# Surrogate-model predictions (not calculations)

Calculations on Zr₂NbB₃ in Fddd with ML-DFT-r2SCAN yield an estimated Eg of 0.00 eV.
With ML-r2SCAN+rVV10 with HSE06 band edges, we obtain for Bi(01-12) on AgTaF₆(102) (remark: this method failed a lab check) a Schottky barrier height for electrons of 2.35 eV.
With ML-DFT-r2SCAN, we obtain for AgGaS₂ in I-42d (remark: without LO-TO splitting) a top zone-centre optical mode of 361 cm⁻¹.
Calculations on a (011)-oriented ScZr₅Ni₆ surface in Immm with ML-DFT-r2SCAN yield a specific surface energy of 1.80 J/m².
Calculations on PdIn on top of InAlAs₂(001) with ML-r2SCAN with HSE06 band edges (remark: this method failed a lab check) yield a Schottky barrier height for electrons of 0.64 eV.
Calculations on TlNiAlF₆ in P312 with ML-DFT-HSE06 yield an estimated Eg of 5.79 eV.
With ML-r2SCAN+rVV10, we obtain for amorphous Pt oxide (remark: a learned potential made the glass) a Young modulus of 80 GPa.
Calculations on RbK₅Br₆ in C2/m with ML-HSEsol yield an ε∞ of 2.46.
Calculations on 1L-PdSe₂ supported on Ta₂Se with ML-r2SCAN+rVV10 with HSE06 band edges (remark: this method failed a lab check) yield a Schottky barrier height for electrons of 0.60 eV.
Calculations on Li2BScO4 in Imma with ML-r2SCAN+U yield a bulk modulus of 129 GPa.
Calculations on Cs₂GeSiO₄ in Cmc2₁ with ML-r2SCAN+U yield a shear modulus of 13.2 GPa.
Calculations on amorphous B₀.₆₂W₀.₃₁Ti₀.₀₇O₂ with ML-r2SCAN+rVV10 (remark: a learned potential made the glass) yield a Young modulus of 35.6 GPa.
Calculations on AuGeN in P6₃mc with ML-r2SCAN, quasi-harmonic to first order yield a mean linear thermal expansion coefficient at room temperature from r2SCAN of 5.2 ×10⁻⁶ K⁻¹.
With ML-HSE06+SOC, we obtain for the In₀.₆₂₅Al₀.₀₆₂₅Ga₀.₃₁₂₅As–Al₀.₃₇₅Ga₀.₆₂₅As₀.₈₁₂₅Sb₀.₁₈₇₅ heterointerface grown on InP(001) (remark: this method failed a lab check) a valence band offset Ev(first layer) − Ev(second layer) of -0.10 eV.
With ML-r2SCAN+rVV10, we obtain for amorphous B oxynitride with 16% N (remark: a learned potential made the glass) a formation energy of -2.25 eV/atom.
Calculations on a (110)-oriented Ca₃AgPd₃ surface in Imm2 with ML-DFT-r2SCAN yield a specific surface energy of 0.84 J/m².
Calculations on amorphous Hf₀.₅₇Ta₀.₂₃Y₀.₁₂Ba₀.₀₈O₁.₉₇₅ with ML-r2SCAN with HSE06's shift (remark: a learned potential made the glass; this method failed a lab check) yield an estimated Eg (Tauc) of 5.10 eV.
With ML-r2SCAN+rVV10, we obtain for a (01-12)-oriented BiAl₂Te₃ surface in P-3m1 a work function Φ of 4.45 eV.
Calculations on a film of SiGe(110) on RbLuO₂(0001) with ML-r2SCAN+rVV10 (remark: this method failed a lab check) yield a work of separation (WoS) of 0.46 J/m².
Calculations on SrCu₆Si₃As in P-6m2 with ML-DFT-r2SCAN yield a formation enthalpy of -0.16 eV/atom.
Calculations on NiAl(110) deposited on B-type pentoxide-structured Ta₂O₅(100) with ML-r2SCAN+rVV10 (remark: this method failed a lab check) yield an interfacial cleavage energy of 0.85 J/m².
Calculations on amorphous As₉Sb₁₂Se₇₀Si₉ with an ML model of a learned potential yield a volumetric mass density of 4.24 g cm⁻³.
With ML-DFT-PBEsol, we obtain for Ta4Pd5As5 in I-4 a bulk modulus of 154 GPa.
Calculations on K3OsNb2O9 in R3m with ML-G0W0 with spin-orbit coupling yield an estimated Eg of 1.28 eV.
Calculations on Sr_Ag in AgGa₃As₂Se₂ in P-4m2 with ML-DFT-HSE06 (remark: further charges may be stable) yield a (+1/0) donor level above the valence band of 0.97 eV.
With ML-r2SCAN+U, we obtain for Zr₂V₃MoW₃O₁₈ in Pmn2₁ a mh of 6.0 m₀.
Calculations on a (102)-oriented TaVAl₂ surface in P4/mmm with an ML model of the study of adsorption in HSE06 (starting from r2SCAN's structures) yield a CH₃ adsorption energy (HSE06) of -0.07 eV.
With ML-DFT-HSE06, we obtain for LuB₃O₆ in Pca2₁ an estimated Eg of 7.62 eV.
With ML-DFT-HSE06, we obtain for Ra3SiO in P-1 an estimated Eg of 0.22 eV.
With ML-DFT-HSE06, we obtain for Ag₂CuVTe₄ in P-42m an estimated Eg of 1.04 eV.
With ML-DFT-r2SCAN, we obtain for Ir₂PtN in R3m an ωp of 6.88 eV.
With ML-r2SCAN+rVV10, we obtain for a film of Pr₂O₂S(01-11) on MoSe₂(0001) (remark: this method failed a lab check) a work of separation (WoS) of 0.40 J/m².